Surrogate-model predictions

{"formula": "4H-SiC", "sg": "P63mc", "case": "Ca diffusing interstitially, charge state +2", "xc": "ML-r²SCAN", "migration barrier [eV]": 2.33}
{"formula": "wurtzite GaN", "sg": "P63mc", "case": "F on N's site next to interstitial C", "xc": "ML-HSE06", "binding energy E_b for (F_N-C_i)⁰ from F_N⁰ + C_i⁰ (energy cost of separating the pair) [eV]": 2.46}
{"formula": "rhombohedral LaAlO3", "sg": "R-3c", "case": "Be on La's site next to Ca on Al's site", "xc": "ML-HSE06", "binding energy E_b for E_F = E_v + E_g/2 (energy cost of separating the pair) [eV]": 0.52}
{"formula": "hexagonal BN", "case": "pair made of a N-on-B antisite and the N vacancy (N_B–V_N)", "xc": "ML-predicted HSE06", "binding energy E_b for (N_B-V_N)⁰ from N_B⁰ + V_N⁰ (energy cost of separating the pair) [eV]": 2.97}